# Neural-network predictions for materials that may not exist

[ML-HSE] MoGa2O6(10-11) slab [P-31m], from the bulk band edges: IP = 8.89 eV
[ML-HSE] K15Na2Li3V10O35 [C2/m], (131) surface, from the bulk band edges: IP = 6.54 eV